Estimated by a model fitted to DFT

ML-r²SCAN+rVV10 gives Pm-3m AuZn(110) on Im-3m Nb(110) a work of separation per unit area of 3.5 J m⁻².
ML-r²SCAN+rVV10 predicts that Pm-3m RuAl(111) on Pbam Y4C5(010) has a work of separation per unit area of 4.4 J m⁻².
ML-r²SCAN+rVV10 gives the Pm-3m BaNbO3(110)/Pm-3m NbIr3(100) interface a work of separation per unit area of 2.4 J m⁻².
ML-r²SCAN+rVV10 gives the Im-3m Cs(110)/P63/mmc Zn(0001) interface a work of separation per unit area of 0.6 J m⁻².
ML-r²SCAN+rVV10 gives the F-43m AlSb(111)A/P-3m1 BaMg2Bi2(0001) interface a work of separation per unit area of 0.9 J m⁻².
ML-r²SCAN+rVV10 gives the P63/mmc Pt2B(0001)/Fm-3m Cs2TeBr6(111) interface (remark: this method failed a lab check: work of separation) a work of separation per unit area of 0.6 J m⁻².
ML-r²SCAN+rVV10 predicts that P63/mmc NiAs(10-11) on C2/m BaBiO3(111) (remark: this method failed a lab check: work of separation) has a work of separation per unit area of 1.6 J m⁻².
ML-r²SCAN+rVV10 predicts that the Pm-3m HfIr3(111)/R-3 MgPdF6(01-12) interface (remark: this method failed a lab check: work of separation) has a work of separation per unit area of 3 J m⁻².
ML-r²SCAN+rVV10 predicts that I41/amd BaCu2O2(001) on Pm-3m Mg3NF3(100) has a work of separation per unit area of 1.6 J m⁻².
ML-r²SCAN+rVV10 gives P63/mmc Ru(0001) on P4/nmm ZrSiS(001) a work of separation per unit area of 2.2 J m⁻².
ML-r²SCAN+rVV10 predicts that Fm-3m Rh2P(111) on Fm-3m BaO(100) (remark: this method failed a lab check: work of separation) has a work of separation per unit area of 0.9 J m⁻².
ML-r²SCAN+rVV10 gives the Fm-3m DyH2(110)/Fm-3m NaI(110) interface (remark: this method failed a lab check: work of separation) a work of separation per unit area of 0.4 J m⁻².
ML-r²SCAN+rVV10 predicts that Cc Cu2GeSe3(010) on Fddd InOF(100) has a work of separation per unit area of 0.8 J m⁻².
ML-r²SCAN+rVV10 predicts that polar orthorhombic hafnia-structured ZrO2(110) covered by Os(0001) (remark: this method failed a lab check: a work of adhesion's change between two substrates) has an interface separation energy of 2 J m⁻².
ML-r²SCAN+rVV10 gives the P63/mmc ZrNi3(10-11)/R-3m RbLuO2(10-14) interface (remark: this method failed a lab check: work of separation) a work of separation per unit area of 1.1 J m⁻².
ML-r²SCAN+rVV10 predicts that the I4/mmm SrGa4(101)/R-3m PtCoO2(01-12) interface has a work of separation per unit area of 2.1 J m⁻².
ML-r²SCAN+rVV10 gives the Fm-3m Pt(111)/Cmcm FeAl6(001) interface a work of separation per unit area of 5 J m⁻².
ML-r²SCAN+rVV10 gives the Pna21 ZnSiN2(010)/I4/mmm SrO2(001) interface a work of separation per unit area of 1.7 J m⁻².
ML-r²SCAN+rVV10 predicts that I-42d CuPN2(101) on P21/m PbTi3O7(001) has a work of separation per unit area of 1 J m⁻².
ML-r²SCAN+rVV10 gives the Fm-3m Cu(110)/Pnnm In4Se3(010) interface (remark: this method failed a lab check: work of separation) a work of separation per unit area of 1.1 J m⁻².
ML-r²SCAN+rVV10 gives CuZn(110) on HfSiO4(100) (zircon structure) (remark: this method failed a lab check: a work of adhesion's change between two substrates) an interface separation energy of 0.8 J m⁻².
ML-r²SCAN+rVV10 predicts that tetragonal zirconia-structured ZrO2(001) covered by AgMg(110) (remark: this method failed a lab check: a work of adhesion's change between two substrates) has an interface separation energy of 1.1 J m⁻².
ML-r²SCAN+rVV10 predicts that the P-3m1 Ni2In3(01-11)/Im-3m Li(100) interface has a work of separation per unit area of 1.8 J m⁻².
ML-r²SCAN+rVV10 gives I4/mcm Ta2Si(101) on Fd-3m Si(100) (remark: this method failed a lab check: work of separation) a work of separation per unit area of 3.4 J m⁻².
ML-r²SCAN+rVV10 predicts that the Pm-3m NbRh3(111)/Fm-3m Fe3Si(100) interface has a work of separation per unit area of 4.5 J m⁻².
ML-r²SCAN+rVV10 gives the Fm-3m NdTe(100)/P-3m1 Ag2F(01-11) interface a work of separation per unit area of 1.7 J m⁻².
ML-r²SCAN+rVV10 predicts that the Cmcm BaPd(010)/P63/mmc Ti(10-11) interface has a work of separation per unit area of 1.9 J m⁻².
ML-r²SCAN+rVV10 gives the Pm-3m MgPd(110)/F-43m CdTe(100) interface (remark: this method failed a lab check: work of separation) a work of separation per unit area of 1.1 J m⁻².
ML-r²SCAN+rVV10 gives the P4/nmm ZrSiSe(001)/Pmn21 Cu2CdSiS4(010) interface (remark: this method failed a lab check: work of separation) a work of separation per unit area of 0.3 J m⁻².
ML-r²SCAN+rVV10 predicts that the P42/mnm IrO2(100)/I4/mmm WSi2(110) interface has a work of separation per unit area of 3.4 J m⁻².
ML-r²SCAN+rVV10 gives the Fm-3m YSe(100)/Fm-3m LiI(100) interface (remark: this method failed a lab check: work of separation) a work of separation per unit area of 0.8 J m⁻².
ML-r²SCAN+rVV10 predicts that the Fd-3m ZrW2(110)/Fd-3m Ca2Ta2O7(110) interface (remark: this method failed a lab check: work of separation) has a work of separation per unit area of 1.8 J m⁻².